NbN (10-10) (P-6m2) on AlF3 (01-12) (R-3c)
functional: ML-r2SCAN+rVV10
remark: this method failed a lab check
work of separation: 0.5 J/m²